Surrogate-model predictions for possibly hypothetical materials (not first-principles results):

ML-r²SCAN+rVV10 with HSE06 band edges run on Pd(111) on ZnO(11−20) (wurtzite structure) finished: electron Schottky barrier = 0.57 eV
ML-r²SCAN+rVV10 with HSE06 band edges run on Au (001) in contact with MgWO4 (−111) finished: electron Schottky barrier = 1.07 eV
ML-r²SCAN+rVV10 with HSE06 band edges run on Ag (111) in contact with B2O3 (01−11) finished: electron Schottky barrier = 2.96 eV
ML-r²SCAN+rVV10 with HSE06 band edges run on AgMg (110) in contact with LaScO3 (010) finished: electron Schottky barrier = 2.33 eV